Compound & Space group & Functional & Result \\
\hline
ordered Ca0.75Sr0.25S & Cmmm & ML-r2SCAN+rVV10 & phonon free energy at 298 K -8 meV per atom \\
ZrTiIn & P6_3mc & ML-r²SCAN & ε_2 at 0.5 eV excluding the intraband (Drude) term 36.0 \\